Machine-learning estimates, not calculations

Compound; Space group; System; Theory; Remark; Result
monoclinic HfO2; -; interstitial K next to interstitial Li; estimated HSE06; shallow levels aren't counted; thermodynamic +2/0 level above the valence band 5.07 eV
4H-SiC; P63mc; O_C substitutional defect immediately neighbouring one Ag atom in place of a host Si atom; estimated HSE06; -; binding energy (attraction positive) for Ag_Si(-2) + O_C(+1) → Ag_Si–O_C(-1) 4.19 eV